Approximate values from a learned model for possibly hypothetical materials:

crystal, symmetry, case, method, result
UPdTi(21-31) surface, #189, -, ML-RPBE, C adsorption energy (RPBE) 0.73 eV
Lu4Ge2O, I4/mmm, (211) surface, ML-RPBE, H adsorption energy (RPBE) -0.92 eV
As8Te3, R-3m, (10-14) surface, ML-RPBE, H adsorption energy (RPBE) 0.17 eV
Ca2Ti2Co15(10-11) surface, #166, -, ML-r²SCAN, F adsorption energy (r2SCAN) -2.27 eV
WSi2, P63/mmc, (30-31) surface, ML-RPBE, H adsorption energy (RPBE) -0.42 eV
ReTe2(0001) surface, #164, -, ML-RPBE, *CO adsorption energy ΔE from RPBE -0.07 eV
Nb2VC2(10-1) surface, #15, -, ML-RPBE, N adsorption energy (RPBE) -2.56 eV
ordered Hf1.5Zr0.5Co(111) surface, #42, -, an ML model of the study of adsorption in HSE06 (starting from r2SCAN's structures), Ead of O using HSE06 -3.18 eV
MoRh(100) surface, #51, -, an ML model of the study of adsorption in HSE06 (starting from r2SCAN's structures), ΔE_ads(CO) at the HSE06 level -2.07 eV
CaCo2P2, P-3m1, (11-22) surface, ML-RPBE, *OH adsorption energy ΔE from RPBE -0.82 eV
La5As4Se(105) surface, #71, -, ML-RPBE, O adsorption energy (RPBE) -0.47 eV
ordered AuIn0.5Ga0.5(100) surface, #12, -, ML-RPBE, H adsorption energy (RPBE) 0.30 eV
Zr3As2Te, P63/mmc, (0001) surface, ML-RPBE, S adsorption energy (RPBE) -2.65 eV
TiCd3Ga2(100) surface, #65, -, ML-RPBE, *CO adsorption energy ΔE from RPBE -1.03 eV
CaIn2S4, Cccm, (011) surface, ML-RPBE, O adsorption energy (RPBE) 1.68 eV
Sc5As2Te4(001) surface, #12, -, an ML model of the study of adsorption in HSE06 (starting from r2SCAN's structures), Ead of H using HSE06 0.33 eV
BaPt10Cu18Mg3(106) surface, #123, -, ML-RPBE, H adsorption energy (RPBE) -0.52 eV
Y3Ga2Sn3(221) surface, #63, -, ML-RPBE, H adsorption energy (RPBE) -0.33 eV
Cs4La7Th5As10Se14, P1, (100) surface, ML-r²SCAN, O adsorption energy (r2SCAN) -0.50 eV
CaLa3Y2Se6, C2/m, (110) surface, an ML model of the study of adsorption in HSE06+D4 (starting from r2SCAN's structures), ΔE_ads of C (HSE06-D4) 3.30 eV
normal spinel NiAl2O4(310) surface, -, -, ML-RPBE, O adsorption energy (RPBE) 1.56 eV
Ta2Cu(100) surface, #129, -, ML-RPBE, O adsorption energy (RPBE) -2.38 eV
CaBi6S4(10-12) surface, #164, -, an ML model of the study of adsorption in HSE06 (starting from r2SCAN's structures), ΔE_ads(CO) at the HSE06 level -0.20 eV
TiTeO4(11-1) surface, #14, -, ML-RPBE, C adsorption energy (RPBE) 4.72 eV